Ge7H5O2Cl [P-1]
functional: ML-r²SCAN+rVV10
shear modulus G: 10 GPa

Ag₂SSe₂Sn [Cmc2₁, no. 36], hydrogen at an interstitial site
functional: ML-HSE06
remark: further charges may be stable
trap level E_t − E_v (+/0): 0.8 eV

Na₃SSe₃Ta [P31m, no. 157]
functional: ML-r²SCAN+rVV10
ΔE_f: -1.2 eV atom⁻¹

amorphous Hf-La-B-O (cation ratio Hf:La:B = 68:22:10)
functional: ML-r²SCAN
remark: a learned potential made the glass
static dielectric constant: 19

amorphous Si₃₄.₁Ta₂.₂O₄₄N₁₉.₈
functional: ML-r²SCAN
remark: a learned potential made the glass
energy of formation per atom: -2.2 eV atom⁻¹

PdNH [P-1], (100) surface
functional: ML-r²SCAN+rVV10
γ_surf: 0.4 J/m²

amorphous strontium aluminum oxynitride (Al/(Sr+Al) = 0.15, N/(N+O) = 0.33)
functional: ML-HSE06
remark: a learned potential made the glass
predicted energy gap including band tails: 2.4 eV

MgTe–InGaSb (56.25% In) heterointerface on a (110) MgTe substrate
functional: ML-HSE06+SOC
remark: this method failed a lab check
valence band offset of MgTe with respect to In₀.₅₆₂₅Ga₀.₄₃₇₅Sb: -1.6 eV

Be₂K₂O₉Si₃ [P2₁/c, no. 14]
functional: ML-r²SCAN
bulk modulus K: 66 GPa

Li2LaIO6 [R-3]
functional: ML-r²SCAN, quasi-harmonic to first order
r²SCAN orientation-averaged coefficient of linear thermal expansion at 300 K: 12 10⁻⁶/K

As₃Zr₅ [P6₃/mcm, no. 193]
functional: ML-PBEsol+SOC
room-temperature resistivity: 104 μΩ cm

Mo₄TaW₃ [Pmmm, no. 47]
functional: ML-r²SCAN
shear modulus G: 135 GPa

SrPo(100) with a LiBr(110) overlayer
functional: ML-r²SCAN+rVV10
remark: this method failed a lab check
work per unit area to separate the interface into two free surfaces: 0.4 J/m²

Ag₁₂Ge₂Mg₉Se₂₇Sn₄ [P1, no. 1]
functional: ML-r²SCAN+rVV10
valence-band hole effective mass: 1.3 m0

F-43m ZnTe(110) on Fd-3m YRh2(111)
functional: ML-r²SCAN+rVV10
remark: this method failed a lab check
work per unit area to separate the interface into two free surfaces: 2.0 J/m²

P43212 ZnP2(001) on Im-3m W(100)
functional: ML-r²SCAN+rVV10
remark: this method failed a lab check
work per unit area to separate the interface into two free surfaces: 3.3 J/m²